{"formula": "amorphous W73P18Al9 oxide", "xc": "ML-DFT-r2SCAN", "remark": "a learned potential made the glass", "static dielectric constant": 8.7}
{"formula": "Ca26Si21.3O21.1N31.6 glass", "xc": "ML-DFT-r2SCAN", "remark": "a learned potential made the glass", "static dielectric constant": 12.4}
{"formula": "Sn17.3Mg10.7Si8.9O63.1 glass", "xc": "ML-DFT-r2SCAN", "remark": "a learned potential made the glass", "static dielectric constant": 10.9}
{"formula": "amorphous Y53Hf43O4 at 2.909 g/cm³", "xc": "ML-DFT-r2SCAN", "remark": "a learned potential made the glass", "static dielectric constant": 17.1}
{"formula": "Al18.3Te11.5Ba9.9O60.3 glass", "xc": "ML-DFT-r2SCAN", "remark": "a learned potential made the glass", "static dielectric constant": 11.2}
{"formula": "B30.1Mg9.2La2.5O58.2 glass", "xc": "ML-DFT-r2SCAN", "remark": "a learned potential made the glass", "static dielectric constant": 6.37}
{"formula": "tantalum-tellurium-selenium glass (49 at.% Ta, 26 at.% Te and 25 at.% Se)", "xc": "ML-DFT-r2SCAN", "remark": "a learned potential made the glass", "static dielectric constant": 18.7}
{"formula": "W18.3Al4.6P4.4O72.7 glass", "xc": "ML-DFT-r2SCAN", "remark": "a learned potential made the glass", "static dielectric constant": 7.8}
{"formula": "amorphous Ba53Mo47 oxide", "xc": "ML-DFT-r2SCAN", "remark": "a learned potential made the glass", "static dielectric constant": 12.0}
{"formula": "SiC0.087 glass (2.326 g/cm3)", "xc": "ML-DFT-r2SCAN", "remark": "a learned potential made the glass", "static dielectric constant": 17.3}
{"formula": "amorphous Si82Fe18 oxynitride with 56% N", "xc": "ML-DFT-r2SCAN", "remark": "a learned potential made the glass", "static dielectric constant": 7.8}
{"formula": "Hf14.3Zr13.2La9.2O52.6N10.8 glass", "xc": "ML-DFT-r2SCAN", "remark": "a learned potential made the glass", "static dielectric constant": 24.0}
{"formula": "Zr25.6Si6.1Sr2.4O65.9 glass", "xc": "ML-DFT-r2SCAN", "remark": "a learned potential made the glass", "static dielectric constant": 18.3}
{"formula": "non-crystalline Al2O3–TeO2–Ga2O3 (38.5 mol% Al2O3, 46.2 mol% TeO2, 15.4 mol% Ga2O3)", "xc": "ML-DFT-r2SCAN", "remark": "a learned potential made the glass", "static dielectric constant": 11.4}
{"formula": "amorphous Hf65Lu22B13 oxide", "xc": "ML-DFT-r2SCAN", "remark": "a learned potential made the glass", "static dielectric constant": 16.4}
{"formula": "amorphous Sc46B28Pb26 oxynitride with 47% N", "xc": "ML-DFT-r2SCAN", "remark": "a learned potential made the glass", "static dielectric constant": 19.9}
{"formula": "La11.8Nb11.8Ta8.3O68.1 glass", "xc": "ML-DFT-r2SCAN", "remark": "a learned potential made the glass", "static dielectric constant": 21.1}
{"formula": "Sr37.9Nb5.3Mg4.8O44.2N7.8 glass", "xc": "ML-DFT-r2SCAN", "remark": "a learned potential made the glass", "static dielectric constant": 14.8}
{"formula": "amorphous Ge17Te16As67", "xc": "ML-DFT-r2SCAN", "remark": "a learned potential made the glass", "static dielectric constant": 17.7}
{"formula": "Ti30.3Pb4.5O65.2 glass", "xc": "ML-DFT-r2SCAN", "remark": "a learned potential made the glass", "static dielectric constant": 32.4}
{"formula": "amorphous Si85Bi15 oxynitride with 43% N", "xc": "ML-DFT-r2SCAN", "remark": "a learned potential made the glass", "static dielectric constant": 8.0}
{"formula": "indium-selenium-sulfur glass (13 at.% In, 63 at.% Se and 24 at.% S)", "xc": "ML-DFT-r2SCAN", "remark": "a learned potential made the glass", "static dielectric constant": 10.8}
{"formula": "Al32.8Hf4.7Y1.6O60.9 glass", "xc": "ML-DFT-r2SCAN", "remark": "a learned potential made the glass", "static dielectric constant": 10.2}
{"formula": "germanium-arsenic-selenium glass (25 at.% Ge, 29 at.% As and 46 at.% Se)", "xc": "ML-DFT-r2SCAN", "remark": "a learned potential made the glass", "static dielectric constant": 11.9}
{"formula": "In30.8Ge7.7O61.5 glass", "xc": "ML-DFT-r2SCAN", "remark": "a learned potential made the glass", "static dielectric constant": 14.8}
{"formula": "Ta16.7Y15Al1.7O66.7 glass", "xc": "ML-DFT-r2SCAN", "remark": "a learned potential made the glass", "static dielectric constant": 18.7}
{"formula": "amorphous Zr70Hf30 oxynitride with 27% N", "xc": "ML-DFT-r2SCAN", "remark": "a learned potential made the glass", "static dielectric constant": 26.2}
{"formula": "amorphous Ti92Si8 oxynitride with 50% N", "xc": "ML-DFT-r2SCAN", "remark": "a learned potential made the glass", "static dielectric constant": 33.5}
{"formula": "amorphous Si46Zr30Al24 oxynitride with 9% N", "xc": "ML-DFT-r2SCAN", "remark": "a learned potential made the glass", "static dielectric constant": 9.5}
{"formula": "amorphous Zr67La17Lu14Hf2 oxide", "xc": "ML-DFT-r2SCAN", "remark": "a learned potential made the glass", "static dielectric constant": 22.7}
{"formula": "amorphous Se52Nb41Ti7 oxide", "xc": "ML-DFT-r2SCAN", "remark": "a learned potential made the glass", "static dielectric constant": 17.6}
{"formula": "amorphous Sn68As32 oxide", "xc": "ML-DFT-r2SCAN", "remark": "a learned potential made the glass", "static dielectric constant": 12.8}